Within ML-r2SCAN+rVV10 with HSE06 band edges, the VS₂–1L WS₂ interface (remark: this method failed a lab check) is found to have a ΦBn of 1.66 eV.
A (0001)-oriented surface of Ca₃Zr₃Al₂Cu₄Ni₄ (P-3m1) was studied in an ML model of the study of adsorption in HSE06 (starting from r2SCAN's structures), where its CO adsorption energy (HSE06) equals -1.26 eV.
Within ML-r2SCAN+rVV10, a (110)-oriented surface of In₄As₃Sb (I-42m) is found to have a work function φ of 4.57 eV.
Within ML-DD-RSH-CAM, Nb on Si's site in Ag10Si4O13 (P-1) (remark: further charges may be stable) is found to have a donor level (+/0) above Ev of 2.38 eV.
CaLaNi₂Si₂ (R3) was studied in ML-r²SCAN, where its shear elastic modulus equals 31.7 GPa.
Ta₄N₅ (001) (I4/m) on top of BaSnO₃ (100) (Pm-3m) was studied in ML-r2SCAN+rVV10 (remark: this method failed a lab check), where its interface separation energy equals 3.09 J/m².
LaNiAgAl (F-43m) was studied in ML-r²SCAN, where its predicted energy gap equals 0.00 eV.
non-crystalline Al₀.₅₇Mg₀.₂₂Ti₀.₂₁O₁.₄₉₅ was studied in ML-r2SCAN with HSE06's shift (remark: a learned potential made the glass; this method failed a lab check), where its predicted Tauc gap energy ET equals 4.48 eV.
CaP (C2/m) was studied in ML-HSE06, where its predicted energy gap equals 0.80 eV.
Li₄Pt₃O₈ (R-3m) was studied in ML-r²SCAN, where its shear elastic modulus equals 47.4 GPa.
The (101) surface of Mg2InAl3Te4Se4 (P2) was studied in ML-r2SCAN+rVV10, where its E_vac − E_VBM equals 5.81 eV.
A (10-1)-oriented surface of V₂Cu₂Si₂O₉ (P2₁/c) was studied in ML-r2SCAN+U, where its E_vac − E_VBM equals 5.63 eV.
TaCu₅Zn₄ (P4/mmm) was studied in ML-HSE06, where its predicted energy gap equals 0.00 eV.
amorphous In38Ge14S32Te16 was studied in ML-r2SCAN+rVV10 (remark: a learned potential made the glass), where its density equals 5.23 g/cm^3.
Within ML-r²SCAN, the (001) surface of Be6Co14B3 (Cmme) is found to have a work function φ of 4.72 eV.
Within ML-r2SCAN+rVV10, In9B6As10Br15 (Cmcm) is found to have a formation enthalpy of -0.56 eV/atom.
Within ML-r²SCAN, YSr₇ (P4/nmm) is found to have a bare plasma frequency ωpl of 2.08 eV.
Within ML-r2SCAN with HSE06 band edges, a scandium-for-barium substitution (Sc_Ba) in BaNiO₂ (Cmcm) (Δμ at the growth limit of lowest defect ΔHf) (remark: further charges may be stable) is found to have a defect formation energy with EF halfway between the VBM and CBM of 2.45 eV.
Mn₅Al₂B₂ (Cmce) was studied in ML-r²SCAN, where its shear elastic modulus equals 91 GPa.
Within ML-r2SCAN+rVV10 with HSE06 band edges, the PbS (100) (Fm-3m)/Cd₂GeAs₄ (001) (Pnma) heterojunction is found to have a VBO (film − the substrate) of -0.06 eV.
amorphous Ge17Ga38Te24S21 was studied in ML-r2SCAN with HSE06's shift (remark: a learned potential made the glass; this method failed a lab check), where its predicted Tauc gap energy ET equals 1.00 eV.
NiFe₂SnO₆ (P1) was studied in ML-r2SCAN+U and HSE06, where its electronic part of the relative permittivity (εel) equals 4.99.
Within an ML model of the study of adsorption in HSE06 (starting from r2SCAN+rVV10's structures), a (11-20)-oriented surface of YScGa (P-62m) is found to have a CO adsorption energy (HSE06) of -2.84 eV.
amorphous Si44Y31Sc25 oxynitride with 27% N was studied in ML-HSE06 (remark: a learned potential made the glass), where its predicted band gap (tail states included) equals 4.33 eV.